Na1 Ni1 Rb5 S8 Si2 (space group C2/c, No. 15) was studied in ML-r²SCAN+U, where its VB1–VB2 splitting equals 0.005 eV.
Within ML-r²SCAN+rVV10, As3 S3 Sr2 Tl2 (space group P2₁, No. 4) (300 K) is found to have a frequency ω at which the normalized cumulative κL reaches 50% of 24.4 cm^-1.